Approximate values: calculated results with some random noise added.

If you need the 3D migration barrier for migration of the In_{Pt}–V_{Pt} pair in Pt (Fm-3m, No. 225, fcc), approximate r2SCAN meta-GGA gives about 1.5 eV.
Density functional theory with approximate r2SCAN meta-GGA puts the metastable acceptor ionization energy (0/−1) for P on Te's site next to a vacancy of Te in ZnTe (F-43m) (remark: the host may rearrange around P_Te–v_Te(-1); P_Te–v_Te can rearrange into a lower defect) at about 0.07 eV.
Approximate r2SCAN meta-GGA puts the ΔE_seg (deepest site) for P in Ti at 600 K at -1.1 eV.
The approximate r2SCAN meta-GGA prediction for the vacancy formation energy (VFE) of vanadium migration by the vacancy mechanism in Ni (Fm-3m, fcc, on Ni's site, paired with a vacancy of Ni) is about 1.32 eV.
The W_sep (unrelaxed) that approximate r2SCAN meta-GGA assigns to a largely disordered Cd gate electrode on ZrO2, interfacial oxygen 4.5 nm⁻² (remark: a learned potential made the glass) is about 2.59 J/m2.
The value we adopt for the approximate r2SCAN meta-GGA metastable acceptor ionization energy (0/−1) of C_{Al}-Ge_{Al} in sapphire (Al2O3) is about 4.19 eV.
Our approximate r2SCAN meta-GGA estimate of the charge-state transition level (+1/0) referenced to the VBM for F_{O}-La_{Hf} in monoclinic HfO2 is -0.10 eV.
What does approximate r2SCAN meta-GGA give for the segregation energy from bulk GaAs of boron sitting on aluminum or gallium sites where the Al0.5Ga0.5As layer meets the underlying GaAs(001) (areal density 0.78 × 10¹⁴ cm⁻²)? -0.05 eV.
Method: approximate r2SCAN meta-GGA; property: solute-vacancy binding energy (positive when binding is favorable); structure: migration of the W_{Nb}–V_{Nb} pair in Nb (Im-3m, No. 229, bcc); value: about 0.0 eV.
